Machine-learning estimates, not calculations

Be on Si's site next to interstitial Ni in 4H-SiC [P63mc] was studied in ML-predicted HSE06 hybrid DFT (remark: shallow levels aren't counted), where its trap level E_t − E_v (+1/0) equals 0.03 eV.

The complex formed by an interstitial N atom and an interstitial Mn atom (N_i–Mn_i) in monoclinic HfO2 was studied in ML-HSE06 hybrid DFT (remark: shallow levels aren't counted), where its trap level E_t − E_v (-1/-2) equals 3.66 eV.

Sb_i diffusion in wurtzite AlN [P63mc, no. 186] (q = +3) was studied in ML-r2SCAN meta-GGA, where its migration barrier equals 1.87 eV.

The complex formed by a La atom occupying an In lattice site and a Hf atom occupying a Zn lattice site (La_In–Hf_Zn) in InGaZnO4 [P2/m, no. 10] (compositionally ordered alloy) was studied in ML-predicted HSE06 hybrid DFT, where its pair binding energy for Hf_Zn[+2] + La_In[0] ⇌ (Hf_Zn-La_In)[+2] (positive means attraction) equals 0.14 eV.

Within ML-predicted HSE06 hybrid DFT, the complex formed by an interstitial Cr atom and a P atom occupying a Sn lattice site (Cr_i–P_Sn) in rutile SnO2 [P42/mnm, no. 136] is found to have a pair binding energy for P_Sn[+1] + Cr_i[+2] ⇌ (P_Sn-Cr_i)[+3] (positive means attraction) of 0.14 eV.

Within ML-predicted HSE06 hybrid DFT, Si_i diffusion in zinc-blende AlAs [F-43m, no. 216] (q = 0) is found to have a migration barrier of 0.92 eV.

The complex formed by an interstitial Na atom and a Mg atom occupying a Ga lattice site (Na_i–Mg_Ga) in wurtzite GaN [P63mc, no. 186] was studied in ML-HSE06 hybrid DFT, where its pair binding energy for Mg_Ga[-1] + Na_i[+1] ⇌ (Mg_Ga-Na_i)[0] (positive means attraction) equals 0.61 eV.

Within ML-HSE06 hybrid DFT, F on S's site next to interstitial F in 2H-WS2 [P63/mmc] is found to have a pair binding energy for neutral pair from neutral constituents (positive means attraction) of 2.06 eV.

Within ML-estimated HSE06 hybrid DFT, the complex formed by a Sn atom occupying an Al lattice site and a Cl atom occupying an O lattice site (Sn_Al–Cl_O) in theta-Al2O3 is found to have a pair binding energy for Cl_O[+1] + Sn_Al[-1] ⇌ (Cl_O-Sn_Al)[0] (positive means attraction) of 1.21 eV.

The complex formed by a Hf vacancy defect and a C atom occupying an O lattice site (Vac_Hf–C_O) in zircon-type HfSiO4 was studied in ML-HSE06 hybrid DFT (remark: shallow levels aren't counted), where its trap level E_t − E_v (+2/0) equals 2.92 eV.

Nb on La's site next to Si on Al's site in rhombohedral LaAlO3 [R-3c] was studied in ML-HSE06 hybrid DFT, where its pair binding energy for Nb_La[-1] + Si_Al[+1] ⇌ (Nb_La-Si_Al)[0] (positive means attraction) equals 0.22 eV.

The complex formed by substitutional Zn and substitutional Ga (Zn_Ge–Ga_Ge) in Ge-I was studied in ML-HSE06 hybrid DFT (remark: shallow levels aren't counted), where its trap level E_t − E_v (-2/-3) equals 0.5 eV.

S migration by the interstitial mechanism in LiTaO3 [R3c] (rhombohedral, charge +2) was studied in ML-estimated r2SCAN meta-GGA, where its migration barrier equals 1.36 eV.

Cu on W's site next to a vacancy of W in 2H-WSe2 [P63/mmc] was studied in ML-predicted HSE06 hybrid DFT, where its pair binding energy for Cu_W[-2] + Vac_W[-1] ⇌ (Cu_W-Vac_W)[-3] (positive means attraction) equals 0.7 eV.

Pt_i diffusion in hexagonal BN [P63/mmc, no. 194] (q = +2) was studied in ML-estimated HSE06 hybrid DFT, where its migration barrier equals 0.65 eV.

Within ML-predicted HSE06 hybrid DFT, the complex formed by an interstitial Cr atom and a Se atom occupying an O lattice site (Cr_i–Se_O) in wurtzite ZnO is found to have a pair binding energy for Se_O[0] + Cr_i[0] ⇌ (Se_O-Cr_i)[0] (positive means attraction) of 0.15 eV.

Within ML-estimated HSE06 hybrid DFT, Cd on Ga's site next to interstitial Li in zinc-blende GaP [F-43m] is found to have a pair binding energy for Cd_Ga[-1] + Li_i[+1] ⇌ (Cd_Ga-Li_i)[0] (positive means attraction) of 0.52 eV.

Ru_i diffusion in zinc-blende GaSb [F-43m, no. 216] (q = +4) was studied in ML-r2SCAN meta-GGA, where its migration barrier equals 1.37 eV.

The complex formed by a Zn atom occupying a La lattice site and a C atom occupying an O lattice site (Zn_La–C_O) in A-La2O3 was studied in ML-HSE06 hybrid DFT, where its pair binding energy for C_O[-2] + Zn_La[-1] ⇌ (C_O-Zn_La)[-3] (positive means attraction) equals 0.59 eV.

The complex formed by a Sc atom occupying a Ga lattice site and a Mg atom occupying a Ga lattice site (Sc_Ga–Mg_Ga) in beta-Ga2O3 [C2/m, no. 12] was studied in ML-predicted HSE06 hybrid DFT, where its pair binding energy for n-type limit, E_F = E_c (positive means attraction) equals 0.04 eV.

The complex formed by an O atom occupying a N lattice site and an Al atom occupying a Si lattice site (O_N–Al_Si) in β-Si3N4 [P63/m, no. 176] was studied in ML-HSE06 hybrid DFT, where its pair binding energy for neutral pair from neutral constituents (positive means attraction) equals 4.84 eV.

Mn on Zr's site next to Re on Hf's site in HfZrO4 [Pc] (an ordered alloy) was studied in estimated HSE06 hybrid DFT, where its pair binding energy for n-type limit, E_F = E_c (positive means attraction) equals -1.23 eV.

The complex formed by an interstitial H atom and a Sc atom occupying a B lattice site (H_i–Sc_B) in zinc-blende BAs was studied in estimated HSE06 hybrid DFT (remark: shallow levels aren't counted), where its trap level E_t − E_v (+1/-1) equals 0.96 eV.

Within ML-predicted HSE06 hybrid DFT, the complex formed by a W atom occupying a Zn lattice site and a Si atom occupying a Zn lattice site (W_Zn–Si_Zn) in zinc-blende ZnS is found to have a pair binding energy for Si_Zn[+2] + W_Zn[+1] ⇌ (Si_Zn-W_Zn)[+3] (positive means attraction) of -0.6 eV.

Within ML-HSE06 hybrid DFT, the complex formed by a Mg atom occupying a Ti lattice site and a F atom occupying an O lattice site (Mg_Ti–F_O) in rutile TiO2 is found to have a pair binding energy for F_O[+1] + Mg_Ti[-2] ⇌ (F_O-Mg_Ti)[-1] (positive means attraction) of 0.23 eV.

Within ML-estimated HSE06 hybrid DFT, F on Si's site next to interstitial vanadium (V, which isn't a vacancy) in diamond cubic Si [Fd-3m] (remark: shallow levels aren't counted) is found to have a trap level E_t − E_v (+1/0) of 0.5 eV.

The complex formed by substitutional Te and substitutional Te (Te_C–Te_C) in cubic diamond (C) was studied in ML-HSE06 hybrid DFT, where its pair binding energy for Te_C[+2] + Te_C[+2] ⇌ (Te_C-Te_C)[+4] (positive means attraction) equals -4.67 eV.

Within estimated r2SCAN meta-GGA, Ti-vacancy-assisted migration of Ti-site Zr in rock-salt TiC [Fm-3m, no. 225] is found to have a migration barrier of 5.14 eV.

Nb on Ge's site next to a vacancy of Ge in alpha-quartz GeO2 [P3121] was studied in ML-HSE06 hybrid DFT, where its pair binding energy for Nb_Ge[+1] + Vac_Ge[-1] ⇌ (Nb_Ge-Vac_Ge)[0] (positive means attraction) equals 3.09 eV.

Within ML-r2SCAN meta-GGA, Ta-vacancy-assisted migration of Ta-site Cl in rock-salt TaC [Fm-3m, no. 225] is found to have a migration barrier of 4.72 eV.

Within surrogate r2SCAN meta-GGA, Be_i diffusion in tetragonal SnO [P4/nmm, no. 129] (q = +2) is found to have a migration barrier of 0.75 eV.